{"compound": "Nd3Ge2O8Cl", "space_group": "P-3m1", "method": "ML-r2SCAN", "remark": "without LO-TO splitting", "highest-frequency Γ mode without LO–TO splitting [cm^-1]": 856}
{"compound": "triclinic BaGa2SnS6", "space_group": "P1, No. 1", "method": "ML-r2SCAN", "remark": "without LO-TO splitting", "highest-frequency Γ mode without LO–TO splitting [cm^-1]": 398}